# Learned estimates of DFT results

ZrSnF₆ (space group P2/c), Si substitutional on Zr (SiZr)
functional: ML-r2SCAN+rVV10 with HSE06 band edges
remark: further charges may be stable
transition level above valence band (+1/0): 1.14 eV

Mo3SClF23 (space group P1), (120) surface, from the bulk band edges
functional: ML-DFT (r2SCAN)
ionization potential: 9.70 eV

zinc(II) oxide (space group P6₃mc), Ag substitutional on Zn (AgZn)
functional: an ML model of the study of a defect (r2SCAN, against HSE06's band edges, with one trapped carrier's self-interaction removed)
remark: further charges may be stable
defect's formation energy in mid-gap, under the growth that favours it: 2.15 eV

Sm₄NiTl(111) surface (space group F4̄3m)
functional: ML-DFT (r2SCAN)
surface energy: 1.01 J/m²

Cr₅Mo (space group P3̄m1)
functional: ML-DFT (r2SCAN)
energy of formation: 0.08 eV per atom

amorphous Se81Ta13Ti6 oxide
functional: ML-DFT (r2SCAN)
remark: a learned potential made the glass
formation energy: -1.73 eV/atom

a-Al₂O₃/largely disordered LuNi interface
functional: ML-DFT (r2SCAN)
remark: a learned potential made the glass; this method failed a lab check
effective work function: 3.32 eV

cubic Laves phase SrIr₂
functional: ML-PBEsol + spin-orbit coupling
resistivity at 300 K: 125 μΩ cm

amorphous Si₀.₆₁B₀.₂₅Ba₀.₁₄O₀.₉₄₁N₀.₅₂₉
functional: ML-r2SCAN+rVV10
remark: a learned potential made the glass
Young's modulus: 78 GPa

AuSn on top of Si(111), with segregated Mg
functional: ML-r2SCAN with HSE06 band edges
remark: this method failed a lab check
electron barrier: 0.64 eV

a-ZrO₂/crystalline V₃MoN₄ interface, with 7 O/nm² at the interface
functional: ML-DFT (r2SCAN)
remark: a learned potential made the glass; this method failed a lab check
effective work function: 5.32 eV

MgCd₃Se₄ (space group P4̄3m), native Cd interstitial (Cdᵢ), in the growth that favours it most
functional: ML-r2SCAN+rVV10 with HSE06 band edges
remark: further charges may be stable
formation energy with Fermi level in mid gap: 0.71 eV

MgZnGaPN₄ (space group Pc)
functional: ML-DFT (r2SCAN)
predicted band gap: 3.42 eV

MnAl(HTaO₄)₂(OH)·6H₂O (space group P1̄)
functional: ML-r2SCAN+U+rVV10
predicted band gap: 3.33 eV

amorphous Zr₁₂Ge₁₀Te₇₈ (at.%)
functional: ML-r2SCAN+rVV10
remark: a learned potential made the glass
formation energy: -0.10 eV/atom

YHfMo₆ (space group Pmm2)
functional: ML-DFT (r2SCAN)
plasma frequency: 4.63 eV

ZnRh2 (space group P63/mmc), (10-12) surface
functional: ML-DFT (r2SCAN)
work function: 4.75 eV

H in Al at 650 K
functional: ML-DFT (r2SCAN)
free energy of segregation to grain boundaries: -0.19 eV

In₀.₁₂₅Ga₀.₈₇₅As/In₀.₅Al₀.₅P heterojunction, strained to AlP₀.₈₇₅Sb₀.₁₂₅ (110)
functional: ML-HSE06 + spin-orbit coupling
remark: this method failed a lab check
electron barrier from the first layer into the second: -0.05 eV

R-3 MgTiO3(0001) on R-3m NaLuS2(10-14), fit 2
functional: ML-r2SCAN+rVV10
remark: this method failed a lab check
work of separation: 1.09 J/m²

Y in hcp Co at 400 K
functional: ML-DFT (r2SCAN)
free energy of segregation to grain boundaries: -1.38 eV

LiMgGe2NbC2O3 (space group R3m)
functional: ML-DFT (r2SCAN)
energy of formation: -1.43 eV per atom

a-SiO₂/crystalline Zr₃W interface
functional: ML-DFT (r2SCAN)
remark: a learned potential made the glass
unrelaxed work of separation: 3.22 J/m²

Ba2In7Al (space group Pm-3m)
functional: ML-DFT (r2SCAN)
predicted band gap: 0.00 eV